Estimated by a model fitted to DFT

[ML-r2SCAN+rVV10] P4₁32 Ta₃Al₂C (100)/P4₂/mmc PtS (101) (remark: this method failed a lab check: work of separation): interfacial work of separation = 3.08 J m⁻²
[ML-r2SCAN+rVV10] Fd3̄m C (100)/I4̄2d AgGaSe₂ (101): interfacial work of separation = 1.71 J m⁻²
[ML-r2SCAN+rVV10] I4/mcm Ir3Si(101) on P6/mmm NbAu2(10-10): interfacial work of separation = 5.6 J m⁻²
[ML-r2SCAN+rVV10] Ru (0001) coating on antifluorite-type Na₂O (111) (remark: this method failed a lab check: a work of adhesion's change between two substrates): interfacial work of separation = 0.76 J m⁻²
[ML-r2SCAN+rVV10] I4/mmm VNi3(001) on Pmmn Ag3Sn(001): interfacial work of separation = 2.97 J m⁻²
[ML-r2SCAN+rVV10] Cmcm ZrSi₂ (010)/P2₁/m TiS₃ (001) (remark: this method failed a lab check: work of separation): interfacial work of separation = 2.44 J m⁻²
[ML-r2SCAN+rVV10] Pm-3m LaPd3(100) on P63/mmc PtSb(10-10): interfacial work of separation = 2.44 J m⁻²
[ML-r2SCAN+rVV10] Cmcm SrSn (010)/R3̄m Cs₂O (0001) (remark: this method failed a lab check: work of separation): interfacial work of separation = 0.2 J m⁻²
[ML-r2SCAN+rVV10] F4̄3m ZnTe (100)/Fm3̄m Xe (100): interfacial work of separation = 0.18 J m⁻²
[ML-r2SCAN+rVV10] P6₄22 TaSi₂ (101̄1)/P3̄m1 HfTe₂ (0001): interfacial work of separation = 0.68 J m⁻²
[ML-r2SCAN+rVV10] P6₃/mmc PdTe (0001)/P4₂/mnm TiO₂ (100) (remark: this method failed a lab check: work of separation): interfacial work of separation = 0.47 J m⁻²
[ML-r2SCAN+rVV10] P2₁/c HfO₂ (111̄)/Pmn2₁ AgCd₂GaS₄ (100): interfacial work of separation = 0.88 J m⁻²
[ML-r2SCAN+rVV10] P6₃/mmc Ti (101̄1)/I4/mmm VNi₃ (112): interfacial work of separation = 4.98 J m⁻²
[ML-r2SCAN+rVV10] P6₃/mmc Ti₂InN (0001)/Fm3̄m Pd (111): interfacial work of separation = 5.68 J m⁻²
[ML-r2SCAN+rVV10] P2₁/m HfS₃ (001)/P6₃mc GaN (112̄0): interfacial work of separation = 0.34 J m⁻²
[ML-r2SCAN+rVV10] Pm3̄m LaMg (110)/Pnma YScO₃ (100) (remark: this method failed a lab check: work of separation): interfacial work of separation = 1.85 J m⁻²
[ML-r2SCAN+rVV10] Pt (111) coating on ilmenite-type MgTiO₃ (0001) (remark: this method failed a lab check: a work of adhesion's change between two substrates): interfacial work of separation = 1.01 J m⁻²
[ML-r2SCAN+rVV10] C2/m CoGe (110)/R3̄c LaCuO₃ (011̄2): interfacial work of separation = 3.05 J m⁻²
[ML-r2SCAN+rVV10] I4/mmm In (001)/R3̄m Ba₂PCl (0001) (remark: this method failed a lab check: work of separation): interfacial work of separation = 0.35 J m⁻²
[ML-r2SCAN+rVV10] Cmcm Pd3Te2(110) on Pnma Ru2Si(001): interfacial work of separation = 2.74 J m⁻²
[ML-r2SCAN+rVV10] Fm-3m Cu(100) on I4/mcm BaTe2(100) (remark: this method failed a lab check: work of separation): interfacial work of separation = 1.3 J m⁻²
[ML-r2SCAN+rVV10] Pt (001) coating on Hf-terminated aluminium diboride-type HfB₂ (0001) (remark: this method has passed no lab check, and failed one on pairs that react): interfacial work of separation = 6.98 J m⁻²
[ML-r2SCAN+rVV10] I4/mcm Ta₅Si₃ (110)/Cmcm Al₂TiO₅ (010) (remark: this method failed a lab check: work of separation): interfacial work of separation = 1.79 J m⁻²
[ML-r2SCAN+rVV10] R-3m Sb(0001) on Pm-3m YbHg(111): interfacial work of separation = 1.29 J m⁻²